compound, theory, remark, result
"cubic niobium-tin(110) on a tetragonal hafnium oxide (001) substrate, fit 2", ML-r2SCAN+rVV10 with HSE06 band edges, this method failed a lab check, Schottky barrier to the conduction band 1.51 eV
cubic germanium telluride (110) on top of tetragonal KAgO(110), ML-r2SCAN+rVV10 with HSE06 band edges, -, valence band offset ΔE_v (positive if lower in KAgO) 1.32 eV